compound; space group; case; functional; remark; result
TcBaSb₄P₂; P3̄m1; (011̄2) surface plane; ML-r²SCAN+rVV10; -; surface energy 0.6 J/m²
amorphous In–Ge–O (29.9 at.% In, 8.4 at.% Ge and 61.7 at.% O); -; -; ML-r²SCAN+rVV10; a learned potential made the glass; formation energy -1.8 eV/atom
Nb3Ge on SiGe(001); -; -; ML-DFT (r2SCAN); -; interface energy 0.7 J/m²
Hg₂P₃Cl; C2/c; (100) surface plane; ML-DFT (r2SCAN); -; ionization energy 5.7 eV
Cu₃SbS₃; P2₁/c; Mg_Cu, Δμ at the growth limit of lowest defect ΔHf; ML-r²SCAN+rVV10 with HSE06 band edges; further charges may be stable; formation energy with Fermi level in mid gap 1.2 eV
amorphous GeSbTe (atomic ratio Ge:Sb:Te = 16:52:32); -; -; ML-r²SCAN+rVV10; a learned potential made the glass; density 5.9 g/cm³
Ga₃Co/a-SiO₂ interface; -; -; ML-DFT (r2SCAN); "a learned potential made the glass; this method failed a lab check"; effective work function 4.2 eV
amorphous Si62Mg24Y14 oxynitride with 6% N; -; -; ML-hybrid DFT (HSE06); a learned potential made the glass; predicted gap with tail states 5.1 eV
Zr₄Hf₂Te₃Se₁₈; P4₂/mnm; -; ML-DFT (r2SCAN); -; formation energy -1.0 eV per atom
BiInRbCs₂As; Ima2; -; ML-hybrid DFT (HSE06); -; predicted band gap 0.8 eV
MgPbCl₆; P3̄1c; -; ML-r²SCAN+rVV10; -; electron effective mass 1.2 electron masses
amorphous Si–La–Y–O (18.5 at.% Si, 12 at.% La, 5.8 at.% Y and 63.7 at.% O); -; -; ML-DFT (r2SCAN); a learned potential made the glass; predicted gap with tail states 4.6 eV